Machine-learning estimates, not calculations

## zinc-blende ZnSe [F-43m], P on Se's site next to interstitial H
ML-estimated HSE06 results
charge-neutral pair binding energy: 3.49 eV

## silicon, Sb on Si's site next to interstitial Mn
estimated HSE06 results
pair binding energy for a Fermi level at the valence band's top: -0.63 eV

## wurtzite AlN [P63mc], manganese replacing an aluminum atom beside an As_N substitution
ML-HSE06 results
binding energy (positive if they attract) (As_N(0) + Mn_Al(-1) → As_N–Mn_Al(-1)): 0.32 eV

## wurtzite GaN [P63mc], nearest-neighbour pair of Si substituting for N and an extra Li atom between lattice sites
estimated HSE06 results
binding energy (positive if they attract) (between neutral defects): 2.51 eV

## zinc-blende GaAs, Br_As-Sn_Ga pair
estimated HSE06 results
complex binding energy, Br_As(0) + Sn_Ga(+1) → Br_As–Sn_Ga(+1): 0.34 eV

## B1 MgO, S on O's site next to interstitial Ni
ML-HSE06 results
equilibrium binding energy at the valence band's top: -0.83 eV

## 4H-SiC, beryllium at a silicon site next to germanium substituting for carbon
ML-estimated HSE06 results
fixed-charge binding energy for Be_Si(0) + Ge_C(+1) + h⁺ → Be_Si–Ge_C(+2): 2.58 eV

## wurtzite BeO, Li on Be's site next to N on O's site
estimated HSE06 results
remark: shallow levels aren't counted
E_C − ε(+2/+1): 8.26 eV

## tetragonal SrTiO3, interstitial Mn next to interstitial Mn
surrogate HSE06 results
remark: shallow levels aren't counted
position of the +6/+4 level above the VBM: 1.46 eV

## quartz-type GeO2, C on O's site next to interstitial Fe
estimated HSE06 results
reaction energy gain for C_O(+2) + Fe_i(+2) → C_O–Fe_i(+4): -1.2 eV

## zinc-blende AlAs, Mg replacing an Al atom beside substitutional F on the As sublattice
ML-predicted HSE06 results
charge-neutral pair binding energy: 2.39 eV

## α-quartz SiO2, B on Si's site next to interstitial N
surrogate HSE06 results
remark: shallow levels aren't counted
position of the 0/-1 level above the VBM: 4.79 eV

## monoclinic HfO2, Al on Hf's site next to a vacancy of Hf
estimated HSE06 results
binding energy (positive if they attract) (between neutral defects): 1.17 eV

## C [Fd-3m], Ba on C's site next to interstitial N
ML-estimated HSE06 results
remark: shallow levels aren't counted
-2/-3 level relative to the VBM: 5.18 eV

## In2O3, interstitial Sn atoms with charge 0, bixbyite
ML-HSE06 results
migration energy: 1.23 eV

## β-Ga2O3, Al on Ga's site next to W on Ga's site
ML-HSE06 results
remark: shallow levels aren't counted
transition level below conduction band (+1/0): 0.64 eV